Compound & Symmetry & System & Functional & Remark & Result \\
\hline
CaAlBS4 & Ama2 & at 300 K & ML-r²SCAN & - & lattice thermal conductivity without isotope scattering 2.52 W/m·K \\
BaYCuTe3 & #63 & Fe_Ba & ML-r2SCAN+rVV10 with HSE06 band edges & further charges may be stable & acceptor ionization energy (-/0) 0.80 eV \\
Na2Bi3Au2 & #42 & (110)-oriented surface & an ML model of the study of adsorption in HSE06 (starting from r2SCAN's structures) & - & HSE06 ΔE_ads(S) -0.47 eV \\
HgZn4BeTe6 & #8 & - & ML-HSE & - & estimated band-gap energy 2.06 eV \\
amorphous Si0.53Mg0.47O0.9N0.42 & - & - & ML-r²SCAN & a learned potential made the glass & formation energy E_f -2.29 eV per atom \\
Sc2Zr3Ru2 & #12 & (131)-oriented surface & ML-r²SCAN & - & work function φ 3.80 eV \\
amorphous SiO2/HfO2 with an oxide layer of 75% Li and 25% Nb & - & - & ML-r²SCAN & a learned potential made the glass; this method failed a lab check; the HfO2 is largely crystalline & Vth change -0.805 V \\
Mg4Nb2O9 & #165 & Co_i & an ML model of the study of a defect (r2SCAN, against HSE06's band edges) & further charges may be stable & ΔEf of the defect at midgap under optimal growth conditions for its formation 1.17 eV \\
amorphous Te58Sb22Si17S3 & - & - & ML-r²SCAN & a learned potential made the glass & low-frequency dielectric constant 20.9 \\
Ba3Pu2Th3MnO15 & #1 & - & ML-r2SCAN+U and HSE06 & - & electronic part of the relative permittivity (εel) 4.40 \\
SiGe (18.75% Ge)/Si0.65625Ge0.28125Sn0.0625 interface (substrate: Si0.25Ge0.75(001)) & - & - & ML-HSE06 + SOC & this method failed a lab check & valence band discontinuity ΔEv (positive if higher in the first layer) -0.10 eV \\
MnSBr4 & C2/m & - & ML-r2SCAN+U+rVV10 & - & hole eff. mass 1.79 m_e \\